# Neural-network predictions for known or invented materials

[ML-HSE06] CsAu(SO₄)₂ in C2/c, no. 15: electronic part of the relative permittivity (εel) = 2.84
[ML-r²SCAN] Cu₂InAsTe₄ in I-4, no. 82: ion-clamped dielectric constant (r²SCAN) = 18.0